Surrogate-model predictions

Fddd TiSi2(010) on I4/mcm Mo5Si3(110) was studied in estimated r2SCAN+rVV10, where its work of separation equals 3.92 J/m².
P63/mmc PtSb(10-10) on P-4m2 InGaP2(100) [zincblende (110)] was studied in estimated r2SCAN+rVV10 (remark: this method failed a lab check: work of separation), where its work of separation equals 1.42 J/m².